# Estimates from a network trained on simulations for known or invented materials (not simulated directly)

Task: estimate the ML-r2SCAN result for Au5Ba5Zn2 (space group No. 123).
Answer: cohesive energy 3.11 eV/atom